| crystal | space group | case | method | remark | result |
|---|---|---|---|---|---|
| GaSb/In0.875Al0.125As on GaAs(110) | - | - | ML-HSE06 with spin–orbit coupling | this method failed a lab check | valence-band offset (first layer minus the second layer) 0.86 eV |
| Ta2Pd3Se8 | Pbam, #55 | substitutional W impurity at the Ta site | ML-DD-RSH-CAM | further charges may be stable | donor level (0/+) above Ev 0.91 eV |
| MgAl2TeSe3 | P1, #1 | temperature: 300 | ML-r2SCAN+rVV10 | - | isotropic average of the lattice thermal conductivity tensor at 300 K without isotopic disorder (phonon Boltzmann equation, r2SCAN meta-GGA) 7.3 W/(m·K) |
| two-layer Zn(OH)2 slab | - | - | ML-r2SCAN+rVV10 | this method failed a lab check | work of separation W_sep 0.530 J/m2 |